{"compound": "single-layer GaTe on a Cu₃Au(111) electrode", "method": "ML-r2SCAN+rVV10 with HSE06 band edges", "remark": "this method failed a lab check", "Φ_Bn [eV]": 0.55}
{"compound": "single-layer PdS₂ on a Pt(100) electrode", "method": "ML-r2SCAN+rVV10 with HSE06 band edges", "remark": "this method failed a lab check", "Φ_Bn [eV]": 0.73}
{"compound": "monolayer WSSe (S side down) on In(001)", "method": "ML-r2SCAN+rVV10 with HSE06 band edges", "remark": "this method failed a lab check", "Φ_Bn [eV]": 0.36}
{"compound": "monolayer WSe2 on TiN(100)", "method": "ML-r2SCAN+rVV10 with HSE06 band edges", "remark": "this method failed a lab check", "Φ_Bn [eV]": 0.20}
{"compound": "monolayer SnO on Ca2N", "method": "ML-r2SCAN+rVV10 with HSE06 band edges", "remark": "this method failed a lab check", "Φ_Bn [eV]": 1.60}
{"compound": "monolayer InSe on Re(0001)", "method": "ML-r2SCAN+rVV10 with HSE06 band edges", "remark": "this method failed a lab check", "Φ_Bn [eV]": 0.68}
{"compound": "single-layer ZrS₃ on a Mg(101̄0) electrode", "method": "ML-r2SCAN+rVV10 with HSE06 band edges", "remark": "this method failed a lab check", "Φ_Bn [eV]": 0.05}
{"compound": "single-layer WSe₂ on an AuAl₂(111) electrode", "method": "ML-r2SCAN+rVV10 with HSE06 band edges", "remark": "this method failed a lab check", "Φ_Bn [eV]": 0.73}
{"compound": "monolayer WS2 on Ca2N", "method": "ML-r2SCAN+rVV10 with HSE06 band edges", "remark": "this method failed a lab check", "Φ_Bn [eV]": 0.42}
{"compound": "single-layer MoTe₂ on a PtTe electrode", "method": "ML-r2SCAN+rVV10 with HSE06 band edges", "remark": "this method failed a lab check", "Φ_Bn [eV]": 0.96}
{"compound": "monolayer WSe2 on Mo(111)", "method": "ML-r2SCAN+rVV10 with HSE06 band edges", "remark": "this method failed a lab check", "Φ_Bn [eV]": 0.68}
{"compound": "single-layer MoTe₂ on an IrTe₂ electrode", "method": "ML-r2SCAN+rVV10 with HSE06 band edges", "remark": "this method failed a lab check", "Φ_Bn [eV]": 0.87}
{"compound": "single-layer Bi₂Se₃ on an Os(101̄0) electrode", "method": "ML-r2SCAN+rVV10 with HSE06 band edges", "remark": "this method failed a lab check", "Φ_Bn [eV]": -0.41}
{"compound": "single-layer MoTe₂ on an Au(111) electrode", "method": "ML-r2SCAN+rVV10 with HSE06 band edges", "remark": "this method failed a lab check", "Φ_Bn [eV]": 0.62}
{"compound": "single-layer SnSe on a WSi₂(110) electrode", "method": "ML-r2SCAN+rVV10 with HSE06 band edges", "remark": "this method failed a lab check", "Φ_Bn [eV]": 0.58}
{"compound": "single-layer PbI₂ on a Pb(111) electrode", "method": "ML-r2SCAN+rVV10 with HSE06 band edges", "remark": "this method failed a lab check", "Φ_Bn [eV]": -0.30}
{"compound": "monolayer PtSe2 on RuAl(110)", "method": "ML-r2SCAN+rVV10 with HSE06 band edges", "remark": "this method failed a lab check", "Φ_Bn [eV]": 1.11}
{"compound": "single-layer WSe₂ on a TaN(100) electrode", "method": "ML-r2SCAN+rVV10 with HSE06 band edges", "remark": "this method failed a lab check", "Φ_Bn [eV]": 0.44}
{"compound": "single-layer MoSe₂ on a TiS₂ electrode", "method": "ML-r2SCAN+rVV10 with HSE06 band edges", "remark": "this method failed a lab check", "Φ_Bn [eV]": 1.73}
{"compound": "single-layer Bi₂Se₃ on a Sb(011̄2) electrode", "method": "ML-r2SCAN+rVV10 with HSE06 band edges", "remark": "this method failed a lab check", "Φ_Bn [eV]": -0.73}
{"compound": "single-layer GeS on an Al(110) electrode", "method": "ML-r2SCAN+rVV10 with HSE06 band edges", "remark": "this method failed a lab check", "Φ_Bn [eV]": 0.88}
{"compound": "single-layer PtTe₂ on an IrO₂(110) electrode", "method": "ML-r2SCAN+rVV10 with HSE06 band edges", "remark": "this method failed a lab check", "Φ_Bn [eV]": 0.81}
{"compound": "monolayer GeSe on ZrSiS", "method": "ML-r2SCAN+rVV10 with HSE06 band edges", "remark": "this method failed a lab check", "Φ_Bn [eV]": 1.45}
{"compound": "single-layer ZrSe₂ on an Au(111) electrode", "method": "ML-r2SCAN+rVV10 with HSE06 band edges", "remark": "this method failed a lab check", "Φ_Bn [eV]": 0.26}